The following values are all machine-learning estimates of the named functional's results, rather than calculations or measurements. Some random noise has been added.

Estimated incremental interstitial binding energy for an extra vanadium atom between lattice sites added to a cluster of two Sb substituted next to a vacancy in diamond cubic Si (Fd-3m) (remark: all defects neutral) (ML-HSE): 2.6 eV.
For the relaxed film-substrate work of separation for Bi(0001) on Mo-terminated MoB₂(0001) with Al at a coverage of 2.43 ML between them (remark: not checked against measurements), the ML-r²SCAN value is about 0.7 J m⁻².
The entry for a film of Cd(0001) on Mo-terminated SrMoO₃(001) with 2.1e14 atoms/cm² of C at the interface (remark: not checked against measurements) records the ML-r²SCAN relaxed work of separation (cost per unit area of detaching the film, with the impurity on the more favourable face) as 0.88 J m⁻².
At the ML-r²SCAN level, the separation energy per unit area (after relaxation, impurity kept on the side that minimizes the energy) for Ce(111)/C54-type TiSi₂(111) with 4.5 C atoms per square nanometre between film and substrate (remark: not checked against measurements) is 2.0 J m⁻².
With exchange and correlation described by ML-HSE, the Eb for neutral pair from neutral constituents (> 0 is attractive) for S-site C neighboring an interstitial Pd atom (C_S–Pd_i) in zinc-blende ZnS is 3.24 eV.
With the ML-HSE functional, the binding energy (isolated defects minus complex) for neutral pair from neutral constituents for As on Ge's site next to Ta on Ge's site in zinc-blende SiGe (F-43m, an ordered alloy) works out to about 0.21 eV.
Turning to the Re_Ge–Ti_Ge center in diamond-cubic Ge (Fd-3m, no. 227), the ML-HSE E_bind (neutral defects, positive means attraction) amounts to 1.1 eV.
Going by ML-HSE, the binding energy (neutral pair from neutral constituents, positive = bound) for an Ag interstitial next to Si-site H in zinc-blende Si<sub>0.5</sub>Ge<sub>0.5</sub> (modeled as an ordered alloy) should be about 2.82 eV.
The relaxed film-substrate work of separation obtained with ML-r2SCAN+rVV10 for Ag(111) in contact with Ta-terminated tungsten carbide-type TaN(10-12) across an interface containing 1.2e15 atoms/cm² of O (remark: this method has passed no lab check, and failed one on pairs that react) is about 0.7 J m⁻².
Evaluating the separation energy per unit area (after relaxation, impurity kept on the side that minimizes the energy) for the Mo(110)-on-NbC(001) interface carrying 8.0e14 atoms/cm² of N (remark: this method has passed no lab check, and failed one on pairs that react) with ML-r2SCAN+rVV10 gives 1.7 J m⁻².
Applied to the F_Si–N_Si center in zinc-blende Si₀.₅Ge₀.₅ (ordered alloy phase), ML-HSE gives the association energy (energy cost of separating the pair) for neutral pair from neutral constituents as 0.9 eV.
The ML-HSE value of the pair binding energy (neutral pair from neutral constituents, energy cost of separating the pair) for Ga on Si's site next to interstitial S in zinc-blende SiGe (F-43m, an ordered alloy) is 0.39 eV.
